# ML estimates (not simulated directly)

ML-HSE06 + SOC run on junction between In0.75Al0.125Ga0.125P and AlP0.125As0.875 on GaAs(001) (remark: this method failed a lab check) finished: hole barrier from the first layer into the second = 0.14 eV
ML-HSE06 + SOC run on junction between Zn0.75Hg0.25S and AlAs0.5P0.1875Sb0.3125 on GaSb(001) (remark: this method failed a lab check) finished: hole barrier from the first layer into the second = -0.74 eV
ML-HSE06 + SOC run on In0.375Ga0.625As/In0.75Ga0.25P on InP(110) (remark: this method failed a lab check) finished: hole barrier from the first layer into the second = 0.41 eV
ML-HSE06 + SOC run on junction between Ge0.125Si0.875 and Sn0.0625Ge0.9375 on Si0.25Ge0.75(001) (remark: this method failed a lab check) finished: hole barrier from the first layer into the second = -0.74 eV